Values estimated by a neural network for materials that may not exist

With ML-r2SCAN+rVV10 with HSE06 band edges, we obtain for chromium substituting for gallium in ordered Ga0.875Al0.125Sb in F-43m (remark: further charges may be stable) a trap level Et − Ev (0/+) of 0.02 eV. Calculations on Sr on Zn's site in ZnGaON in Pca21 with ML-r2SCAN with HSE06 band edges (remark: further charges may be stable) yield a trap level Et − Ev (0/+) of 0.46 eV. With ML-r2SCAN+rVV10 with HSE06 band edges, we obtain for Rb on Na's site in Rb3NaCu2P2 in Pm (remark: further charges may be stable) a trap level Et − Ev (0/+) of 0.06 eV. With ML-r2SCAN+rVV10 with HSE06 band edges, we obtain for lanthanum substituting for mercury in copper mercury aluminum selenide CuHg2AlSe4 in I-4 (remark: further charges may be stable) a trap level Et − Ev (0/+) of 0.84 eV. With ML-r2SCAN+rVV10 with HSE06 band edges, we obtain for antimony substituting for tin in strontium calcium tin telluride Sr3CaSn2Te6 in P-1 (remark: further charges may be stable) a trap level Et − Ev (0/+) of 1.06 eV. Calculations on tin substituting for arsenic in As2S3 in P21/c with ML-r2SCAN+rVV10 with HSE06 band edges (remark: further charges may be stable) yield a trap level Et − Ev (0/+) of 0.77 eV. With ML-hybrid DFT (HSE06), we obtain for tin substituting for antimony in potassium antimonide KSb in P21/c (remark: further charges may be stable) a trap level Et − Ev (0/+) of 0.14 eV. With ML-r2SCAN with HSE06 band edges, we obtain for a vacant molybdenum site in strontium molybdenum nitride Sr3MoN4 in Pmn21 (remark: further charges may be stable) a trap level Et − Ev (0/+) of 1.96 eV. Calculations on a native oxygen interstitial in strontium tin oxide Sr2SnO4 in P-62m with ML-r2SCAN with HSE06 band edges (remark: further charges may be stable) yield a trap level Et − Ev (0/+) of 0.92 eV. With ML-r2SCAN+rVV10 with HSE06 band edges, we obtain for yttrium substituting for barium in Ba4As2Te in I-42d (remark: further charges may be stable) a trap level Et − Ev (0/+) of 1.66 eV. Calculations on a calcium-on-silver antisite in calcium actinium silver sulfide CaAcAgS3 in P21/m with ML-r2SCAN+rVV10 with HSE06 band edges (remark: further charges may be stable) yield a trap level Et − Ev (0/+) of 1.99 eV. Calculations on V on Nb's site in CuNbS3 in Pnma with ML-DD-RSH-CAM (remark: further charges may be stable) yield a trap level Et − Ev (0/+) of 0.05 eV. Calculations on Si on Ga's site in Ag2CdZn3Ga2S8 in P1 with ML-r2SCAN with HSE06 band edges (remark: further charges may be stable) yield a trap level Et − Ev (0/+) of 2.63 eV. With ML-DD-RSH-CAM, we obtain for Hf on Zn's site in Zn3WN4 in Pmn21 (remark: further charges may be stable) a trap level Et − Ev (0/+) of 3.47 eV. Calculations on chlorine substituting for oxygen in ordered Hf0.5Ti0.5O2 in P-1 with ML-r2SCAN with HSE06 band edges (remark: further charges may be stable) yield a trap level Et − Ev (0/+) of 3.95 eV. Calculations on Sr on Ag's site in AgGaO2 in R-3m with ML-hybrid DFT (HSE06) (remark: further charges may be stable) yield a trap level Et − Ev (0/+) of 2.01 eV. Calculations on titanium substituting for aluminum in aluminum oxide Al2O3 in C2/m with ML-DFT (r2SCAN) (remark: further charges may be stable) yield a trap level Et − Ev (0/+) of 3.53 eV. Calculations on a silicon-on-magnesium antisite in Mg2SiS4 in Pnma with ML-r2SCAN with HSE06 band edges (remark: further charges may be stable) yield a trap level Et − Ev (0/+) of 1.94 eV. Calculations on nickel substituting for gallium in ordered GaSb0.75As0.25 in I-42m with ML-r2SCAN+rVV10 with HSE06 band edges (remark: further charges may be stable) yield a trap level Et − Ev (0/+) of 0.01 eV. Calculations on F on S's site in InNS3 in C2/m with ML-r2SCAN+rVV10 with HSE06 band edges (remark: further charges may be stable) yield a trap level Et − Ev (0/+) of 1.24 eV. With ML-r2SCAN with HSE06 band edges, we obtain for lanthanum substituting for barium in barium zirconium oxide Ba2ZrO4 in I4/mmm (remark: further charges may be stable) a trap level Et − Ev (0/+) of 4.59 eV. Calculations on a native rhodium interstitial in magnesium rhodium oxide MgRh2O4 in Fd-3m with ML-hybrid DFT (HSE06) (remark: further charges may be stable) yield a trap level Et − Ev (0/+) of 1.42 eV. Calculations on tantalum substituting for hydrogen in C13H11N3O in P-1 with ML-hybrid DFT (HSE06) (remark: further charges may be stable) yield a trap level Et − Ev (0/+) of 1.94 eV. With ML-r2SCAN+rVV10 with HSE06 band edges, we obtain for tin substituting for tellurium in barium scandium telluride BaSc2Te4 in Pnma (remark: further charges may be stable) a trap level Et − Ev (0/+) of 0.35 eV. With ML-hybrid DFT (HSE06), we obtain for fluorine substituting for oxygen in NH4Y(C2O4)(UO4)·H2O in P21/c (remark: further charges may be stable) a trap level Et − Ev (0/+) of 2.68 eV. With ML-r2SCAN with HSE06 band edges, we obtain for a magnesium-on-nitrogen antisite in MgMo2N4H2 in P-3m1 (remark: further charges may be stable) a trap level Et − Ev (0/+) of 0.96 eV. Calculations on interstitial S in Mg4Hg3S7 in I41/a with ML-r2SCAN+rVV10 with HSE06 band edges (remark: further charges may be stable) yield a trap level Et − Ev (0/+) of 0.69 eV. Calculations on Nb on W's site in GeWO5 in I-4 with ML-hybrid DFT (HSE06) (remark: further charges may be stable) yield a trap level Et − Ev (0/+) of 0.92 eV. Calculations on a vacant fluorine site in sodium indium fluoride Na2InF5 in Cmcm with ML-hybrid DFT (HSE06) (remark: further charges may be stable) yield a trap level Et − Ev (0/+) of 5.47 eV. With ML-hybrid DFT (HSE06), we obtain for boron substituting for oxygen in magnesium aluminum oxide Mg3Al14O24 in Cm (remark: further charges may be stable) a trap level Et − Ev (0/+) of 3.10 eV. With ML-hybrid DFT (HSE06), we obtain for calcium substituting for yttrium in YZnPO in R-3m (remark: further charges may be stable) a trap level Et − Ev (0/+) of 0.01 eV. Calculations on a vacant indium site in barium indium oxide Ba3In2O6 in I4/mmm with ML-hybrid DFT (HSE06) (remark: further charges may be stable) yield a trap level Et − Ev (0/+) of 0.80 eV.